Ba2MgGa7Cu9Si3 (space group P-4m2) by ML-r²SCAN → interband ε2 (1.5 eV) 22.6
Tb2MgCdCuPd (space group P63/mmc) by ML-r²SCAN → resistivity times mean free path along worst axis 21.1 ×10⁻¹⁶ Ω m²
YPdRuO5 (space group P21/m) by ML-r²SCAN → formation energy with spin-orbit coupling -1.79 eV/atom
NaLi2SbBr8 (space group Cc) by ML-r2SCAN+SOC → valence spin splitting coefficient α 0.1361 eV Å
Nb16Cr7W (space group Cmcm) by ML-r²SCAN → states at Fermi level with spin-orbit coupling 0.92 per eV per atom
Ba3Se2S (space group Immm), (010) surface by ML-r2SCAN+rVV10 → predicted gap at face 2.21 eV
TiRu3Ir4Sb4 (space group Fm-3m) by ML-r²SCAN → largest atomic moment 0.60 μB
La2YHfZnPt4 (space group C2/m) by ML-r²SCAN → daylight through a 10 nm film 33.4 %